Approximate values: calculated results with some random noise added.

Approximate r²SCAN predicts the association energy for (Ga_As-Zn_Ga) (q = -2) from Ga_As (q = -1) + Zn_Ga (q = -1) (> 0 is attractive) for the Ga-Zn pair (GaAs–ZnGa) in zincblende gallium arsenide to be -0.5 eV.
When the vacancy-H pair (V_O–H_i) in polar orthorhombic hafnia (Pca21, orthorhombic) is treated with approximate r²SCAN, the association energy for (V_O-H_i) (q = -1) from V_O (q = 0) + H_i (q = -1) (> 0 is attractive) is 0.9 eV.
System: the C-Nb pair (CO–NbZr) in monoclinic zirconium dioxide (P21/c, monoclinic) (remark: the host may rearrange around C_O–Nb_Zr(+5); C_O–Nb_Zr(+5) may not be converged; the host may rearrange around C_O(+4)); functional: approximate HSE06; association energy for (C_O-Nb_Zr) (q = +5) from C_O (q = +4) + Nb_Zr (q = +1) (> 0 is attractive): about -0.56 eV.
If approximate PBE0 is used for the C-Sr pair (CO–SrZr) in monoclinic zirconium dioxide, the resulting association energy for (C_O-Sr_Zr) (q = 0) from C_O (q = +2) + Sr_Zr (q = -2) (> 0 is attractive) is 1.5 eV.
What does approximate HSE06 give for the association energy for (Bi_Si-N_i) (q = +2) from Bi_Si (q = +1) + N_i (q = +1) (> 0 is attractive) of the Bi-N pair (Bi_Si–N_i) in diamond cubic silicon? about 0.0 eV.
For the association energy for Fermi energy at the conduction band edge (> 0 is attractive) of the In-N pair (InSn–NO) in rutile tin dioxide (P42/mnm, tetragonal), approximate HSE06 yields about -0.4 eV.
With exchange and correlation described by approximate r²SCAN, the association energy for (B_Ga-O_As) (q = -1) from B_Ga (q = 0) + O_As (q = -1) (> 0 is attractive) for the B-O pair (BGa–OAs) in ZB gallium arsenide (remark: the host may rearrange around O_As(-1)) is about 0.83 eV.
System: the Si-H pair (Si_Hf–H_i) in hafnon (hafnium silicate) (remark: some electrons of Si_Hf–H_i(-3) may be the host's own); functional: approximate r²SCAN; association energy for (Si_Hf-H_i) (q = -3) from Si_Hf (q = -2) + H_i (q = -1) (> 0 is attractive): -0.4 eV.
Based on approximate PBE0, the association energy for (V_B-H_i) (q = 0) from V_B (q = -1) + H_i (q = +1) (> 0 is attractive) for the vacancy-H pair (V_B–H_i) in h-boron nitride (remark: v_B can rearrange into a lower defect) is estimated at about 3.54 eV.
Using approximate HSE06, we find that the association energy for (O_As-V_As) (q = +2) from O_As (q = +1) + V_As (q = +1) (> 0 is attractive) for O on As's site next to a vacancy of As in zinc-blende AlAs (F-43m) (remark: the host may rearrange around O_As–v_As(+2); O_As–v_As can rearrange into a lower defect) is about 0.02 eV.
For the P-vacancy pair (PSi–VSi) in low quartz (silica), we find the approximate PBE0 association energy for (P_Si-V_Si) (q = 0) from P_Si (q = +1) + V_Si (q = -1) (> 0 is attractive) to be about 2.85 eV.
The approximate HSE06 value of the association energy for Fermi energy at the conduction band edge (> 0 is attractive) for the Ge-Si pair (GeSi–SiN) in β-silicon nitride (remark: some electrons of Ge_Si–Si_N(-3) may be the host's own; Ge_Si–Si_N can rearrange into a lower defect) is about 1.1 eV.
Method: approximate HSE06; property: association energy for Fermi energy at the conduction band edge (> 0 is attractive); structure: the Be-Be pair (BeGa–BeGa) in wurtzite gallium nitride; value: about 0.03 eV.
The table lists the approximate PBE0 association energy for (Ga_Zr-Mg_Zr) (q = -1) from Ga_Zr (q = -1) + Mg_Zr (q = 0) (> 0 is attractive) for the Ga-Mg pair (GaZr–MgZr) in m-zirconium dioxide (remark: the host may rearrange around Ga_Zr–Mg_Zr(-1)) as 1.01 eV.
Within approximate HSE06, the association energy for (As_Si-H_i) (q = 0) from As_Si (q = +1) + H_i (q = -1) (> 0 is attractive) for the As-H pair (As_Si–H_i) in 4H-silicon carbide comes to 0.67 eV.
Note on the Ga-Sc pair (GaZr–ScZr) in m-zirconium dioxide (remark: the host may rearrange around Ga_Zr–Sc_Zr(0)): association energy for (Ga_Zr-Sc_Zr) (q = 0) from Ga_Zr (q = 0) + Sc_Zr (q = 0) (> 0 is attractive) with approximate PBE0 is 1.85 eV.
